Estimates for ideal, clean interfaces

a SnSb₂Te₄(0001)/RbLaS₂(10-11) stack was studied in estimated r2SCAN+rVV10, where its ideal work of separation (W_sep) equals 0.25 J/m².

a NiTe₂(0001)/Ag₂O(110) stack was studied in estimated r2SCAN+rVV10 (remark: this method failed a lab check: work of separation), where its ideal work of separation (W_sep) equals 0.96 J/m².

Within estimated r2SCAN+rVV10, a ZnSe(111)A/RuAl₂(001) stack is found to have an ideal work of separation (W_sep) of 1.14 J/m².

Within estimated r2SCAN+rVV10, P6/mmm ThNi2(10-10) on I4/m Zr5Te4(100) is found to have an ideal work of separation (W_sep) of 2.47 J/m².

Within estimated r2SCAN+rVV10, a K₃P(10-10)/CuRhO₂(10-14) stack is found to have an ideal work of separation (W_sep) of 1.67 J/m².

Within estimated r2SCAN+rVV10, a Pt(100)/Sr₃GeO(010) stack (remark: this method failed a lab check: work of separation) is found to have an ideal work of separation (W_sep) of 2.35 J/m².

Within estimated r2SCAN+rVV10, Sn-terminated 211 MAX-type Zr₂SnC(0001) covered by Ce(111) (remark: this method has passed no lab check, and failed one on pairs that react) is found to have a separation work of 2.8 J/m².

Within estimated r2SCAN+rVV10, a TiN(100)/rhombohedral LaAlO₃(11-20) stack (remark: this method failed a lab check: work of separation) is found to have an ideal work of separation (W_sep) of 1.42 J/m².

a Ge(110)/MgGeP₂(101) stack was studied in estimated r2SCAN+rVV10, where its ideal work of separation (W_sep) equals 1.17 J/m².

a V₂GaC(0001)/Nb₅N₆(0001) stack was studied in estimated r2SCAN+rVV10, where its ideal work of separation (W_sep) equals 2.19 J/m².

Within estimated r2SCAN+rVV10, a Hf₅Te₄(100)/TiPtSn(110) stack (remark: this method failed a lab check: work of separation) is found to have an ideal work of separation (W_sep) of 1.23 J/m².

Within estimated r2SCAN+rVV10, a V₆Si₅(010)/CuBSe₂(110) stack (remark: this method failed a lab check: work of separation) is found to have an ideal work of separation (W_sep) of 1.53 J/m².

Within estimated r2SCAN+rVV10, a LaMg₂(111)/SrGd₂O₄(100) stack (remark: this method failed a lab check: work of separation) is found to have an ideal work of separation (W_sep) of 1.09 J/m².

Within estimated r2SCAN+rVV10, anti-CdI2-type Nb₂C(01−12) covered by Zr(0001) (remark: this method has passed no lab check, and failed one on pairs that react) is found to have a separation work of 3.78 J/m².

a ZrRh₃(110)/HfGe₂(010) stack was studied in estimated r2SCAN+rVV10, where its ideal work of separation (W_sep) equals 4.7 J/m².

Within estimated r2SCAN+rVV10, a SrSi₆N₈(010)/BaSb₂O₆(10-11) stack is found to have an ideal work of separation (W_sep) of 1.6 J/m².

Within estimated r2SCAN+rVV10, Pnma TiSi(210) on Pm-3m Ni3Si(100) is found to have an ideal work of separation (W_sep) of 4.72 J/m².

Within estimated r2SCAN+rVV10, a PtSn₂(110)/CaBr₂(100) stack (remark: this method failed a lab check: work of separation) is found to have an ideal work of separation (W_sep) of 0.23 J/m².

Within estimated r2SCAN+rVV10, a Hf₂S(0001)/Ge₄As₂Te₇(0001) stack (remark: this method failed a lab check: work of separation) is found to have an ideal work of separation (W_sep) of 2.26 J/m².

Within estimated r2SCAN+rVV10, a MgGeO₃(110)/tetragonal ZrO₂(001) stack is found to have an ideal work of separation (W_sep) of 1.1 J/m².

anti-anatase-type Mo₂N(100) covered by Os(0001) was studied in estimated r2SCAN+rVV10 (remark: this method has passed no lab check, and failed one on pairs that react), where its separation work equals 4.39 J/m².

a HoTe(100)/TaO₂(100) stack was studied in estimated r2SCAN+rVV10, where its ideal work of separation (W_sep) equals 1.13 J/m².

a ZnPtF₆(01-12)/GdScO₃(110) stack was studied in estimated r2SCAN+rVV10, where its ideal work of separation (W_sep) equals 1.5 J/m².

Within estimated r2SCAN+rVV10, a CrO₂(110)/HgCdO₂(11-1) stack (remark: this method failed a lab check: work of separation) is found to have an ideal work of separation (W_sep) of 1.22 J/m².

Within estimated r2SCAN+rVV10, a LaRh(111)/TaN(10-11) [P-6m2] stack is found to have an ideal work of separation (W_sep) of 3.08 J/m².

a Ni₂Si(101)/BAs(110) stack was studied in estimated r2SCAN+rVV10 (remark: this method failed a lab check: work of separation), where its ideal work of separation (W_sep) equals 2.11 J/m².

Within estimated r2SCAN+rVV10, Pm-3m TbMg(110) on Pm-3m ScPt(110) is found to have an ideal work of separation (W_sep) of 2.24 J/m².

Within estimated r2SCAN+rVV10, zircon-type ScPO₄(100) covered by Sn(100) (remark: this method failed a lab check: a work of adhesion's change between two substrates) is found to have a separation work of 0.4 J/m².

Within estimated r2SCAN+rVV10, a LaMg₃(110)/Ag(100) stack is found to have an ideal work of separation (W_sep) of 2.03 J/m².

P63/mmc V2GaC(0001) on Fm-3m YH2(111) was studied in estimated r2SCAN+rVV10, where its ideal work of separation (W_sep) equals 2.62 J/m².

a NdS(100)/Cu₂ZnSiTe₄(001) stack was studied in estimated r2SCAN+rVV10 (remark: this method failed a lab check: work of separation), where its ideal work of separation (W_sep) equals 1 J/m².

Within estimated r2SCAN+rVV10, a Ru₂Si(100)/YbSi₂(10-11) stack is found to have an ideal work of separation (W_sep) of 4.04 J/m².